ML estimates for possibly hypothetical materials (not simulated directly)

When the Nb3Sb/AlN(10-10) metal-semiconductor junction is calculated with ML-r2SCAN with HSE06 band edges (remark: this method failed a lab check), the φ_Bn is 2.57 eV.

When a Ti(0001) coating on Mg-terminated cubic perovskite-type KMgF3(001) is calculated with ML-r2SCAN+rVV10 with HSE06 band edges, the φ_Bn is 3.09 eV.

We ran ML-RPBE on the (2-1-11) surface plane of Mo6OCl2 [#162] and found that its E_ad of O using RPBE is -0.24 eV.

When SnGa2In2GeO6 [#31] is calculated with ML-r2SCAN+rVV10, the electron band mass is 0.38 m_0.

We ran ML-r2SCAN+rVV10 on cubic MgS(100) with a rhombohedral Bi(01-12) overlayer (remark: this method failed a lab check) and found that its work of separation (WoS) is 0.34 J/m².

We ran ML-r²SCAN on Sr in Ni at 550 K and found that its grain boundary segregation free energy is -2.20 eV.

We ran ML-r²SCAN on amorphous 49SrO-43SiO2-8MgO (mol%) (remark: a learned potential made the glass) and found that its energy of formation (E_form) is -3.16 eV/atom.

When InSe monolayer supported on Zn(0001) is calculated with ML-r2SCAN+rVV10, the ideal work of separation (unrelaxed) is 0.35 J/m².